Q: What does an ML model of the study of adsorption in HSE06 (starting from r²SCAN's structures) give for BeB2(10-10) [P63/mmc, no. 194]?
A: The energy of oxygen adsorption with the Heyd–Scuseria–Ernzerhof (HSE06) functional is -1.13 eV.

Q: What does ML-r²SCAN give for the (Ga_Al + Al_Ga) defect complex in Al7GaY8O24 [P-1, no. 2] (charge: 0)?
A: The energy cost of swapping two nearby atoms is -0.02 eV.

Task: estimate the ML-r²SCAN+rVV10 with HSE06 band edges result for Sn on In's site in AgInSe2 [I-42d] (in the growth that favours it most) (remark: further charges may be stable).
Answer: defect formation energy E^f for a mid-gap Fermi level 0.17 eV

Task: estimate the ML-r²SCAN on a learned potential's paths result for Ti vacancy hopping in Ti2Si [I4/mcm, no. 140] (path: the easiest).
Answer: migration energy barrier 1.43 eV

Q: What does ML-r²SCAN+rVV10 give for molybdenum(110)/Al-terminated Ti2AlC(0001) (211 MAX type) (remark: this method failed a lab check)?
A: The ideal work of separation is 4.26 J/m2.

Q: What does ML-r²SCAN give for Sr4Al6CrO16 [I-4]?
A: The total (electronic + ionic) dielectric constant is 8.7.

Task: estimate the ML-r²SCAN result for CuMgNaH6 [R-3m, no. 166].
Answer: CBM effective mass 0.48 m₀

Q: What does ML-r²SCAN+rVV10 give for TiZnRh2O6(01-15) [R3, no. 146]?
A: The surface energy is 1.89 J/m2.

Task: estimate the ML-r²SCAN+rVV10 result for BiSF [Pnma, no. 62] (remark: without LO-TO splitting).
Answer: maximum zone-center phonon frequency (no LO-TO splitting) 340 cm⁻¹

Q: What does ML-r²SCAN+rVV10 give for Ni5Rh6Zn [Immm]?
A: The compression modulus is 230 GPa.

Task: estimate the ML-HSE06 result for a Sr vacancy in Ga2SrBaSe5 [C2/c, no. 15] (remark: further charges may be stable).
Answer: (0/-) CTL above the VBM 0.71 eV

Task: estimate the ML-r²SCAN, quasi-harmonic to first order result for Ti4Lu3NdO14 [R32, no. 155].
Answer: r²SCAN orientation-averaged coefficient of linear thermal expansion at 300 K 9.4 ppm/°C

Q: What does ML-r²SCAN+rVV10 give for CuCdSi3As5(0 0 1) [P-1, no. 2]?
A: The VBM depth below vacuum is 4.88 eV.

Q: What does ML-DD-RSH-CAM give for Sn substituting for Al in AlN [P63mc, no. 186] (remark: further charges may be stable)?
A: The (0/-) CTL above the VBM is 5.41 eV.

Task: estimate the ML-r²SCAN+rVV10 with HSE06 band edges result for 1L-SnO/magnesium(0001) (remark: this method failed a lab check).
Answer: barrier height Φ_Bn 1.48 eV

Q: What does ML-r²SCAN give for Ba2RhY [Amm2]?
A: The bare plasma frequency ω_pl is 2.08 eV.

Task: estimate the ML-r²SCAN result for Ra2LuRuO6 [Fm-3m].
Answer: m_h* 2.74 m₀

Task: estimate the ML-r²SCAN result for Cd4TeS3 [P-43m, no. 215].
Answer: high-frequency dielectric constant ε_∞ (r2SCAN) 6.13

Task: estimate the ML-r²SCAN result for TiLaB4(2-1-13) [R3, no. 146].
Answer: WF 3.00 eV

Q: What does ML-r²SCAN+rVV10 give for AuAl5S8 [F-43m] (temperature: 300)?
A: The direction-averaged phonon thermal conductivity of the isotopically pure crystal at 300 K from the Boltzmann transport equation with r2SCAN is 2.03 W/(m K).

Q: What does ML-r²SCAN give for Ca3PaHf2N6 [Cmmm]?
A: The estimated bandgap energy is 0.00 eV.

Q: What does ML-HSE06 give for TlNiTc2O8 [C2/m]?
A: The estimated bandgap energy is 0.00 eV.

Task: estimate the ML-r²SCAN result for Ba3Ru/a-SiO2 (remark: a learned potential made the glass; this method failed a lab check).
Answer: effective metal work function 2.79 eV

Task: estimate the ML-r²SCAN result for IrCu6O8(0 0 1) [P-4m2, no. 115].
Answer: surface energy 0.83 J/m2

Task: estimate the ML-r²SCAN result for RuK2Cl2F4 [P-1, no. 2].
Answer: CBM effective mass 31 m₀

Task: estimate the ML-r²SCAN result for Ta2Ge3P3(2 1 1) [Pm-3m, no. 221].
Answer: surface energy 0.59 J/m2

Q: What does ML-r²SCAN with hybrid band edges give for InAlAs2 with an a-Ga0.8Ti0.2O1.6 overlayer (remark: a learned potential made the glass; this method failed a lab check)?
A: The ΔE_c (barrier for electrons) is 0.38 eV.

Task: estimate the ML-r²SCAN result for GaBiSr2S5 [Cmc21, no. 36].
Answer: compression modulus 46.7 GPa

Task: estimate the ML-r²SCAN+U result for PuCaLiO5 [C2/c, no. 15].
Answer: compression modulus 73 GPa

Task: estimate the ML-r²SCAN result for amorphous In2O3–ZnO–SnO2 (80.2 mol% In2O3, 10.8 mol% ZnO, 9 mol% SnO2) (remark: a learned potential made the glass).
Answer: static k value 15.9

Q: What does ML-r²SCAN give for Au6Rh2CrNb [Cmcm, no. 63]?
A: The bare plasma frequency ω_pl is 3.11 eV.

Task: estimate the ML-r²SCAN result for Cs2Au [Fddd].
Answer: bare plasma frequency ω_pl 1.94 eV